Estimates from a network trained on simulations for known or invented materials:

With ML-DFT-r2SCAN, we obtain for Ga4GeAs3 (P-43m) a shear modulus of 29 GPa. Calculations on K2Na4Be2O5 (P42/mnm) with ML-DFT-r2SCAN yield a predicted band gap of 3.0 eV. With ML-DFT-PBEsol, we obtain for HfCu6In2Al2Sn2 (Immm) an enthalpy of formation of -0.1 eV atom⁻¹. With ML-r2SCAN with HSE06 band edges, we obtain for the W(Nb) defect in Nb2Pd3Se8 (Pbam, orthorhombic) (in the growth that favours it most) (remark: further charges may be stable) a formation energy ΔE_f with the Fermi level at the center of the bandgap of 0.2 eV. With ML-r2SCAN+U, we obtain for MnVO2(10-14) (R-3m, rhombohedral) (from the bulk band edges) a valence band maximum below the vacuum level of 2.9 eV. With ML-r2SCAN with HSE06 band edges, we obtain for the Zn(Cu) defect in ZnCuAl2S4 (I-42m, tetragonal) (in the growth that favours it most) (remark: further charges may be stable) a formation energy ΔE_f with the Fermi level at the center of the bandgap of 0.4 eV. With ML-DFT-r2SCAN, we obtain for the V(In)^{×} defect in MgZnIn2 (P4/mmm, tetragonal) (In-rich) a formation energy of 0.3 eV. Calculations on ZnCd7Te8 (F-43m, cubic) (at 300 K) with ML-r2SCAN+rVV10 yield an isotopically pure κ_ph of 4 W/m·K. Calculations on the interface between CuPd(110) and VSi-terminated V3Si(001) (A15 type) with ML-r2SCAN+rVV10 (remark: this method failed a lab check) yield a work of separation of 4.1 J/m2. Calculations on interstitial Cd in CdGa2O4 (R3m) with ML-DFT-HSE06 (remark: further charges may be stable) yield a (-1/0) thermodynamic transition level above the valence band edge of 3.0 eV. Calculations on the Pd(111)/ML ZrSe3 junction with ML-r2SCAN+rVV10 yield a work per unit area to rigidly separate the interface of 1.8 J/m2. Calculations on Cu2Sb on 4H-SiC(0001) with ML-DFT-r2SCAN yield an interface energy per unit area of 1.7 J/m2.